| Compound | Symmetry | System | Functional | Remark | Result |
|---|---|---|---|---|---|
| YSc2Cu9 | R-3m | - | ML-DFT-r2SCAN | - | compression modulus 119 GPa |
| monoclinic Hg2OS | P21/c | - | ML-DFT-r2SCAN | without LO-TO splitting | maximum zone-center phonon frequency (no LO-TO splitting) 509 cm⁻¹ |
| glassy Al0.73Zr0.17Sc0.1 | - | - | ML-DFT-r2SCAN | a learned potential made the glass; the modulus is about 15% above a fully relaxed glass's | elastic modulus 108 GPa |
| 1L arsenene contacted by molybdenum disilicide (110) | - | - | ML-r²SCAN+rVV10 | - | unrelaxed work of adhesion 1.36 J m-2 |
| lithium(100) deposited on monoclinic gallium oxide (100) | - | - | ML-r²SCAN+rVV10 with HSE06 band edges | this method failed a lab check | Schottky barrier to the conduction band -0.10 eV |
| AlGaAs2(001)–platinum ditelluride interface | - | - | ML-DFT-r2SCAN | - | interfacial energy per unit area (γ_int) 0.65 J m-2 |
| triclinic RbSbS2 | P-1 | manganese substituting for antimony (MnSb) | ML-r²SCAN+rVV10 with HSE06 band edges | further charges may be stable | (0/-) thermodynamic transition level above the valence band edge 1.15 eV |
| diamond(111)–Pt3In interface | - | - | ML-r²SCAN with HSE06 band edges | this method failed a lab check | Schottky barrier to the conduction band 4.26 eV |
| orthorhombic BeCs2F4 | Pnma | - | ML-DFT-HSE06 | - | ion-clamped dielectric constant 2.13 |
| hexagonal K2S2 | P-62m | vacancy on the potassium sublattice (VK) | ML-r²SCAN+rVV10 with HSE06 band edges | further charges may be stable | (0/-) thermodynamic transition level above the valence band edge 1.13 eV |
| hexagonal V3Sr5O13 | P-6 | - | ML-r²SCAN+rVV10 | - | E_f -3.07 eV/atom |
| orthorhombic GdYSr2S5 | Cmc21 | (010) surface, from the bulk band edges | ML-DFT-HSE06 | - | E_vac − E_VBM 6.74 eV |
| triclinic CsPtS2O8 | P-1 | - | ML-DFT-r2SCAN | - | shear modulus μ 15.0 GPa |
| BAlOx glass (B:Al = 92:8) | - | - | ML-DFT-r2SCAN | a learned potential made the glass | static k value 3.72 |
| trigonal Mo2Cd2VAl2O13 | P-31c | - | ML-DFT-r2SCAN | - | effective mass of holes 11.1 m₀ |
| rhombohedral BeSc3B5 | R32 | - | ML-r²SCAN, quasi-harmonic to first order | - | r2SCAN-calculated average linear thermal expansivity at T = 300 K 6.8 ×10⁻⁶ K⁻¹ |
| triclinic Sr8S7WO24 | P-1 | (110) surface | ML-DFT-r2SCAN | - | E_surf 0.46 J m-2 |
| Tl24Sn6O19(O2)5 | Cm | - | ML-r²SCAN+rVV10 | - | estimated band gap Eg 1.31 eV |
| BiRh3 | Imm2 | (100) surface | ML-DFT-r2SCAN | - | E_surf 1.32 J m-2 |
| I41/amd TiO2(112) on R-3m Bi2GeTe4(0001) | - | - | ML-r²SCAN+rVV10 | this method failed a lab check | interfacial work of separation 0.24 J m-2 |
| orthorhombic GeO | Pca21 | phosphorus substituting for germanium (PGe) | ML-r²SCAN+rVV10 with HSE06 band edges | further charges may be stable | (+/0) thermodynamic transition level above the valence band edge 1.57 eV |
| AgCrGa2O4 | P-6m2 | Cr vacancy, in the growth that favours it most | ML-r²SCAN with HSE06 band edges | further charges may be stable | formation energy (EF = Eg/2) 3.36 eV |
| hexagonal AgCaSb | P63mc | (0001) surface, from the bulk band edges | ML-r²SCAN+rVV10 | - | E_vac − E_VBM 1.87 eV |
| monoclinic RaHfAs2O8 | C2/m | - | ML-DFT-HSE06 | - | ion-clamped dielectric constant 2.90 |